# Learned estimates of DFT results

## In$_{0.9375}$Ga$_{0.0625}$P$_{0.4375}$Sb$_{0.5625}$–Al$_{0.1875}$In$_{0.8125}$As heterointerface, (110) orientation, at the in-plane lattice constant of InAs
ML-HSE06+SOC results
remark: this method failed a lab check
conduction band lineup (In$_{0.8125}$Al$_{0.1875}$As measured from In$_{0.9375}$Ga$_{0.0625}$P$_{0.4375}$Sb$_{0.5625}$): -0.37 eV

## amorphous Si53B30Al12Zr5 oxide
ML-r²SCAN+rVV10 results
remark: a learned potential made the glass
mass density: 2.30 g/cc